Values estimated by a neural network for known or invented materials (not simulated directly):

Formula  Method  Remark  Work of interfacial separation per unit area [J/m^2]
copper (111)/indium oxide (011̄2) (corundum type) interface  ML-r²SCAN+rVV10  this method failed a lab check  1.69